Sr$_5$Ir$_2$O$_{10}$ (space group C222$_1$, No. 20) / ML-PBEsol+U / static relative permittivity 19.5
Nd$_{12}$TiO$_{20}$ (space group I23, No. 197), titanium self-interstitial, in the growth regime where the defect forms most readily / ML-r2SCAN with HSE06 band edges (remark: further charges may be stable) / defect formation energy at mid-gap -1.33 eV
interface of aluminum arsenide with Al$_{0.25}$Ga$_{0.75}$P$_{0.6875}$Sb$_{0.3125}$, coherently strained to (110)-oriented GaP / ML-HSE06+SOC (remark: this method failed a lab check) / valence band offset (AlAs relative to Al$_{0.25}$Ga$_{0.75}$P$_{0.6875}$Sb$_{0.3125}$) -0.71 eV
amorphous aluminum tantalum silicon titanium oxide (Al$_{0.45}$Ta$_{0.45}$Si$_{0.08}$Ti$_{0.02}$O$_2$) / ML-r²SCAN (remark: a learned potential made the glass) / energy of formation -3.01 eV atom⁻¹